Rough figures, taken from calculations and perturbed at random

monoclinic hafnium oxide, (La_Hf–Nb_Hf) defect complex by approximate HSE06 => association energy for La_Hf[-] + Nb_Hf[+] ⇌ (La_Hf–Nb_Hf)[0] (positive means attraction) -0.01 eV
corundum (alumina), (Hf_Al–Mg_Al) defect complex by approximate HSE06 => association energy for Hf_Al[+] + Mg_Al[0] ⇌ (Hf_Al–Mg_Al)[+] (positive means attraction) 0.47 eV
β-gallium oxide [C2/m], (Cl_O–Li_Ga) defect complex by approximate HSE06 => association energy for Cl_O[+] + Li_Ga[2-] ⇌ (Cl_O–Li_Ga)[-] (positive means attraction) 2.24 eV
hexagonal gallium nitride, (Li_Ga–Mn_Ga) defect complex by approximate HSE06 => association energy for Li_Ga[2-] + Mn_Ga[-] ⇌ (Li_Ga–Mn_Ga)[3-] (positive means attraction) -1.19 eV
α-quartz SiO2 [P3221], Al on Si's site next to interstitial F by approximate HSE06 (remark: Al_Si–F_i(0) can rearrange into a lower defect; Al_Si–F_i can rearrange into a lower defect; F_i can rearrange into a lower defect) => association energy for neutral pair from neutral constituents (positive means attraction) 1.3 eV
silicon-I, (As_Si–Se_Si) defect complex by approximate HSE06 => association energy for n-type limit, E_F = E_c (positive means attraction) 1.02 eV
4H-silicon carbide, (Ga_Si–C_i) defect complex by approximate HSE06 => association energy for neutral pair from neutral constituents (positive means attraction) 2.3 eV
hexagonal boron nitride, (Mg_B–v_B) defect complex by approximate HSE06 (remark: Mg_B–v_B(-2) may not be converged; Mg_B–v_B can rearrange into a lower defect; v_B can rearrange into a lower defect) => association energy for Mg_B[-] + v_B[-] ⇌ (Mg_B–v_B)[2-] (positive means attraction) 2.03 eV
wurtzite zinc oxide [P63mc], (Mg_Zn–Mg_Zn) defect complex by approximate HSE06 => association energy for Mg_Zn[0] + Mg_Zn[0] ⇌ (Mg_Zn–Mg_Zn)[0] (positive means attraction) -0.43 eV
wurtzite aluminum nitride [P63mc], (C_N–Mg_Al) defect complex by approximate HSE06 (remark: C_N–Mg_Al(+5) can rearrange into a lower defect; C_N–Mg_Al(+5) may not be converged; C_N(+5) may not be converged) => association energy for C_N[5+] + Mg_Al[0] ⇌ (C_N–Mg_Al)[5+] (positive means attraction) 2.74 eV
cubic yttrium oxide [Ia-3], (F_O–N_O) defect complex by approximate HSE06 => association energy for F_O[+] + N_O[2+] ⇌ (F_O–N_O)[3+] (positive means attraction) -0.44 eV
β-silicon nitride [P63/m], (C_Si–Ge_Si) defect complex by approximate HSE06 => association energy for E_F = E_v + E_g/2 (positive means attraction) 0.65 eV